Estimates from a network trained on simulations for known or invented materials:

Formula	Symmetry	Case	Theory	Remark	Result
Ba(SH)I	P63mc	-	ML-r2SCAN+rVV10	-	electron band mass 0.7 m0
Ba5Te2S2O	P-1	-	ML-r2SCAN+rVV10	-	formation energy -2.4 eV atom⁻¹
YNiGa4Ge2	R-3m	(10-14) surface	ML-r²SCAN	-	surface energy σ 0.9 J m-2
La8Ta6WSiO32	P1	-	ML-r²SCAN	-	estimated E_gap 3.6 eV
amorphous silicon magnesium oxide (Mg/(Si+Mg) = 0.16)	-	-	ML-HSE06	a learned potential made the glass	estimated electronic gap counting tail states 5.7 eV
Cr(GaO4)F	P-1	-	ML-r2SCAN+U	without LO-TO splitting	highest optical phonon frequency at Γ 1040 cm-1
tetragonal Ta5ZnSn2(3 1 0)	I4/mcm	-	ML-r²SCAN	-	surface energy σ 2.1 J m-2
amorphous Er0.8La0.2O1.09N0.27 on GaN	-	-	ML-r2SCAN with hybrid band edges	a learned potential made the glass; this method failed a lab check; 4f levels left out	conduction band offset Ec(Er0.8La0.2O1.09N0.27) − Ec(GaN) 1.1 eV
B5AlSi2O13	Pm	-	ML-r²SCAN	-	optical dielectric constant calculated with r2SCAN 2.6
Ir7Al6Si8	Im-3m	(321) surface	ML-r²SCAN	-	workfunction 4.6 eV
CaSnF4	P4/nmm	-	ML-r²SCAN	-	shear modulus of elasticity 22 GPa
hexagonal Fe2Ga5(11-20)	P6_3/mmc	-	ML-r²SCAN	-	surface energy σ 1.1 J m-2